Compound & Space group & Method & Reflectance R(λ_dip) [%] \\
\hline
MgBaAs2 & Imm2, no. 44 & ML-r²SCAN & 28 \\
Co3SiAg2Sn3 & Cm & ML-r²SCAN & 46 \\
Ac4Sr5Te3AsP2 & Cmmm, no. 65 & ML-r²SCAN & 17 \\
Zn2ScMg & P4/mmm, no. 123 & ML-r²SCAN & 48 \\
Zn27Hf6LaSr2 & P4/mmm, no. 123 & ML-r²SCAN & 53 \\
Ga7ZnY32Ca8 & P2_1/c, no. 14 & ML-r²SCAN & 47 \\
LaTl & P4/mmm & ML-r2SCAN+rVV10 & 56 \\
Sn4Cu4Dy3 & C2/m, no. 12 & ML-r²SCAN & 47 \\
YRh2AlGa4 & R-3m & ML-r²SCAN & 42 \\
La5RuPb2 & Pbam & ML-r2SCAN+rVV10 & 45 \\
AlY3 & Pm-3m, no. 221 & ML-r²SCAN & 36 \\
Al2ZnNi & P4/mmm, no. 123 & ML-r²SCAN & 61 \\
Au3PdSc4 & P3m1, no. 156 & ML-r²SCAN & 32 \\
CuAl2Ge3 & P-6m2, no. 187 & ML-r²SCAN & 64 \\
TiV & Imma, no. 74 & ML-r²SCAN & 50 \\
Sr2Cu4MnMg & P4/mmm, no. 123 & ML-r²SCAN & 46 \\
Zn4PdIr2 & I4/mmm, no. 139 & ML-r²SCAN & 46 \\
Y6Al2TeS3 & C2/m & ML-r²SCAN & 34 \\
Pr4Y8Si3Sn3C3 & P-3, no. 147 & ML-r²SCAN & 40 \\
Ga5HgIn & P4/mmm, no. 123 & ML-r²SCAN & 81 \\
SnIn4MgO8 & R3m, no. 160 & ML-r²SCAN & 9 \\
Pb3Ni4Si & P2_1/m, no. 11 & ML-r²SCAN & 48 \\
Al9Pd3Ca2 & Cmcm, no. 63 & ML-r²SCAN & 55 \\
GeCoGa6 & P4/mmm & ML-r²SCAN & 61 \\